Estimates, from a fitted model

# ML-estimated band gap [eV]; ML-estimated formation enthalpy [eV per atom]; ML-estimated hardness [GPa]
cesium titanium bismuth oxide (CsTi2BiO6): 3.2, -2.63, 5.3
scandium gallium sulfide (Sc3GaS6): 2.2, -1.86, 4.52
PSYZn: 1.9, -1.48, 4.78
AgBi3SiTe7: 0.31, -0.18, 1.16
Y2Fe2Te5: 0.35, -0.92, 2.09
Cs2Co0.4Zn0.6Ge3Te8: 0.9, -0.46, 1.39
niobium lead oxide (Nb2Pb2O7): 3.4, -2.28, 3.53
strontium erbium zinc oxide (SrEr2ZnO5): 4.8, -3.30, 8.2
La4TiSe4O4: 0.51, -2.94, 4.16
cesium sodium iodide (Cs2NaI3): 5.5, -1.69, 0.235
lithium niobium tantalum oxide (LiNb0.1Ta0.9O3): 4.3, -2.93, 8.6
cadmium indium sulfide (Cd0.98In0.02S): 2.5, -0.77, 1.18
lanthanum magnesium chromium oxide (LaMg0.21Cr0.79O3): 3.0, -3.22, 11.7
Sr11Ge2Br3N9: 2.0, -1.18, 4.14
calcium magnesium phosphide (CaMg2P2): 2.1, -1.12, 4.76
KIn3Te5: 1.4, -0.57, 1.31
ruthenium iodide (RuI4): 0.9, -0.16, 1.17
iron indium oxide (FeIn2O4): 2.0, -1.79, 7.6
calcium strontium osmium oxide (Ca0.75Sr2.25Os2O7): 0.15, -2.25, 9.1
lanthanum bismuth copper selenide (La2BiCuSe5): 1.0, -1.37, 2.00
lutetium terbium vanadium oxide (Lu0.6Tb0.4VO4): 3.6, -3.15, 7.1
cesium tin aluminum iodide (Cs2Sn0.95Al0.05I5.97): 1.2, -1.07, 0.67
Li6.4Na1.6PtO6: 2.5, -1.80, 4.50
HGd0.3La1.7TaO6: 4.8, -3.26, 6.2
PbAl2S4: 2.8, -1.10, 1.93
cesium rubidium fluoride (Cs0.85Rb0.15F): 9.5, -2.87, 0.51
sodium rubidium ytterbium selenide (Na0.85Rb0.15YbSe2) [R-3m]: 1.9, -1.79, 1.71
Mn0.7Co0.3PS3: 2.4, -0.63, 2.35
MgTi0.2Ge0.8O3: 4.1, -2.62, 10.2
lead tin oxide (Pb1.18Sn1.82O4): 2.4, -1.58, 3.66
Rb2Sb8Se3: 1.1, -0.37, 0.92
NaNb2PSe0.01S9.99: 1.8, -0.77, 2.24